Surrogate-model predictions

Within ML-predicted r2SCAN+rVV10, Pm-3m LaSn3(110) on Pm-3m FeRh(110) is found to have an interface separation energy of 2.4 J m⁻².
bcc Ta (110)/hexagonal Ti2GaC (0001) was studied in ML-predicted r2SCAN+rVV10, where its interface separation energy equals 4.8 J m⁻².
fcc Ag (111)/tetragonal Hf3Te2 (001) was studied in ML-predicted r2SCAN+rVV10, where its interface separation energy equals 0.8 J m⁻².
Within ML-predicted r2SCAN+rVV10, Pnma MoGe2(001) on I41/amd CaCrO4(100) (remark: this method failed a lab check: work of separation) is found to have an interface separation energy of 1.5 J m⁻².
cubic LuRh2 (110)/zinc-blende ZnTe (110) was studied in ML-predicted r2SCAN+rVV10 (remark: this method failed a lab check: work of separation), where its interface separation energy equals 1.9 J m⁻².
Within ML-predicted r2SCAN+rVV10, I4/mmm TiGa3(001) on Fm-3m RbI(100) (remark: this method failed a lab check: work of separation) is found to have an interface separation energy of 0.5 J m⁻².
Within ML-predicted r2SCAN+rVV10, Cmcm Nb2B3(010) on Pm-3m RbCaF3(110) (remark: this method failed a lab check: work of separation) is found to have an interface separation energy of 0.8 J m⁻².
α-Pt2Si (112)/CrB-type NiB (111) was studied in ML-predicted r2SCAN+rVV10, where its interface separation energy equals 2.6 J m⁻².
Pm-3m PrHg(111) on P63/mmc WS2(0001) was studied in ML-predicted r2SCAN+rVV10 (remark: this method failed a lab check: work of separation), where its interface separation energy equals 1.2 J m⁻².
Within ML-predicted r2SCAN+rVV10, hexagonal BaAg5 (11-21)/orthorhombic BiVO4 (010) (remark: this method failed a lab check: work of separation) is found to have an interface separation energy of 0.9 J m⁻².
Within ML-predicted r2SCAN+rVV10, hexagonal Cr2AlC (10-10)/orthorhombic ScSi (111) is found to have an interface separation energy of 2.1 J m⁻².
cubic TiRu (110)/rock-salt InTe (111) was studied in ML-predicted r2SCAN+rVV10, where its interface separation energy equals 2.2 J m⁻².